Machine-learning estimates, not calculations

formula, space group, system, functional, remark, result
β-Ga2O3, C2/m, La_Ga substitutional defect and a single Mg atom replacing Ga side by side, surrogate HSE06, -, pair binding energy at total charge 0 0.38 eV
wurtzite ZnO, -, Zn atom at an interstitial site beside In at a Zn site, surrogate HSE06, -, binding energy of the +3 complex -1.12 eV
GaN, -, "Te_i in the +2 charge state, wurtzite", ML-HSE06, -, rate-limiting migration barrier 1.34 eV
low quartz (SiO2), -, B_Si-Y_Si complex, estimated HSE06, shallow levels aren't counted, -1/-2 charge-state transition energy above the VBM 3.97 eV
diamond-cubic Ge, -, monovacancy neighboring substitutional vanadium, ML-estimated DFT-HSE06, -, pair binding energy (energy released on pairing) for Fermi level at the conduction band minimum 1.19 eV
zinc-blende GaAs, -, F_As substitution next to Si substituting for Ga, ML-HSE06, -, charge-neutral pair binding energy 0.77 eV
Si-I, -, O atom at an interstitial site beside a Cr atom at an interstitial site, ML-HSE06, -, binding energy at E_F = the valence band's top 0.53 eV
zinc-blende InP, F-43m, nearest-neighbor pair of a tin atom occupying an indium site and iron at an indium site, ML-estimated HSE06, shallow levels aren't counted, thermodynamic charge transition level (+1/0) from the valence band 0.4 eV
anatase TiO2, -, +3 state of Cu_i, surrogate r2SCAN, -, energy barrier for diffusion (excluding formation) 1.13 eV
"SiGe, ordered as zinc blende (the real alloy is random)", -, Cr atom at an interstitial site with charge +3, surrogate r2SCAN, -, migration enthalpy 1.21 eV
tetragonal SrTiO3, -, Ni substituting for Ti and the K_Sr substitutional defect side by side, surrogate HSE06, -, energy gain upon K_Sr(-1) + Ni_Ti(-2) → K_Sr–Ni_Ti(-3) -0.17 eV
zircon-type HfSiO4, -, N_O substitutional defect and Zn occupying one Si site on neighbouring sites, surrogate HSE06, -, binding energy for E_F pinned at the conduction band's bottom -1.33 eV
monoclinic ZrO2, -, complex of a single C atom replacing O and an extra Cu atom between lattice sites at nearest-neighbour separation, ML-predicted HSE06, shallow levels aren't counted, ε(+7/+5) referenced to the valence band edge 2.27 eV
fluorite CaF2, -, B_Ca substitutional defect adjacent to the Na_Ca substitutional defect, ML-estimated HSE06, shallow levels aren't counted, transition level above valence band (+2/+1) 0.63 eV
BN, F-43m, "vacancy-mediated Y diffusion, zinc-blende, on B's site, paired with a vacancy of B, charge -3", surrogate r2SCAN, -, energy barrier for diffusion (excluding formation) 3.69 eV
zinc-blende CdTe, F-43m, "complex of a V_Cd vacancy and an extra, interstitial O atom", ML-HSE06, -, binding energy (positive if they attract) (v_Cd(0) + O_i(0) → v_Cd–O_i(0)) 0.58 eV
monoclinic HfO2, -, complex of In in place of one Hf atom and a Mn_i interstitial, surrogate HSE06, -, "energy lowering upon pairing, In_Hf(-1) + Mn_i(+3) → In_Hf–Mn_i(+2) 1.13 eV"
4H-SiC, -, nearest-neighbour pair of a single Ga atom replacing Si and one Si atom in an interstitial position, ML-predicted HSE06, -, Fermi-level-dependent binding energy at the conduction band's bottom 0.04 eV
"zircon, ZrSiO4", -, complex of one Ga atom in place of a host Si atom and Be substituting for Zr at nearest-neighbour separation, ML-estimated HSE06, -, pair binding energy (Be_Zr(-2) + Ga_Si(-1) → Be_Zr–Ga_Si(-3)) -0.41 eV
rhombohedral LaAlO3, R-3c, Ga on O's site next to Ti on La's site, ML-HSE06, shallow levels aren't counted, transition level for 0/-1 relative to the VBM 3.53 eV
A-La2O3, -, complex of Sc replacing a La atom and a missing O atom, ML-HSE06, -, equilibrium binding energy at mid-gap 0.52 eV
"Hf0.5Zr0.5O2 in hafnia's polar orthorhombic form, with Hf and Zr in alternate (001) planes", -, In on Hf's site next to Ta on Zr's site, ML-HSE06, shallow levels aren't counted, (+2/+1) level measured from the valence band maximum 0.35 eV
corundum (Al2O3), -, substitutional Ta on the Al site immediately neighbouring Re substituting for Al, ML-HSE06, -, binding energy (positive if they attract) (Re_Al(-1) + Ta_Al(0) → Re_Al–Ta_Al(-1)) 1.64 eV
C, Fd-3m, "interstitial Au diffusion, diamond-cubic, charge 0", estimated r2SCAN, -, kinetic barrier to long-range diffusion 4.52 eV
bixbyite In2O3, -, K on In's site next to a vacancy of O, ML-HSE06, -, pair binding energy at total charge +1 1.73 eV
rock-salt MgO, -, Al_Mg-Co_i complex, ML-HSE06, -, binding energy of the neutral pair 1.31 eV
zinc-blende AlAs, -, interstitially diffusing Se in charge state 0, surrogate r2SCAN, -, long-range migration barrier 1.14 eV
SnO, -, "diffusing H interstitials, q = -1, tetragonal", surrogate HSE06, -, migration barrier 0.5 eV
wurtzite AlN, P63mc, Y atom occupying an Al site paired with a Co_i interstitial, estimated HSE06, shallow levels aren't counted, energy of the +3/+2 transition above the valence band top 0.19 eV
α-BeO, -, one La atom in place of a host Be atom immediately neighbouring the Ga_Be substitutional defect, ML-HSE06, shallow levels aren't counted, ε(-2/-4) referenced to the valence band edge 9.42 eV
alpha-quartz GeO2, P3121, single Fe atom replacing Ge with an interstitial F atom as its nearest neighbour, ML-predicted HSE06, -, binding energy (positive if they attract) (between neutral defects) 0.96 eV
β-Si3N4, -, substitutional Y on the Si sublattice beside As on the Si site, ML-HSE06, shallow levels aren't counted, distance of the 0/-2 level below the conduction band 1.78 eV